* Mn4Co11Ge5 (R-3m), (11-20) slab: ML-RPBE adsorption energy of OH calculated with the RPBE functional -0.44 eV